| Formula | Symmetry | Theory | Remark | Result |
|---|---|---|---|---|
| BaEu2NpO6 | Ibam, no. 72 | ML-hybrid DFT (HSE06) | - | predicted band-gap energy 0.05 eV |
| Nb(110) on top of Ag2BaS2(0001) | - | ML-r2SCAN+rVV10 with HSE06 band edges | this method failed a lab check | n-SBH 0.01 eV |
| amorphous Co67Ba17Al16 oxide | - | ML-r2SCAN+rVV10 | a learned potential made the glass | elastic modulus 74 GPa |
| LaAl0.5Lu0.5O3/KNbO3 on SrHfO3(001) | - | an ML model of a dielectric-dependent hybrid+SOC | this method failed a lab check | CBO (KNbO3 relative to LaAl0.5Lu0.5O3) -3.63 eV |
| Im-3m V(110) on R-3 ZnSnF6(01-12) | - | ML-r2SCAN+rVV10 with HSE06 band edges | this method failed a lab check | n-SBH 0.38 eV |
| GdNiAl | P-62m | ML-r2SCAN, from the Fermi surface | - | mean intraband plasma frequency 3.28 eV |
| Cu3TaSe4(110)/ScAlN2(010) [wurtzite (10-10)] heterojunction | - | ML-r2SCAN+rVV10 with HSE06 band edges | - | VBO (Cu3TaSe4 relative to ScAlN2) 0.26 eV |
| amorphous Hf0.09B0.35O0.56 | - | ML-DFT (r2SCAN) | a learned potential made the glass | formation energy -2.74 eV/atom |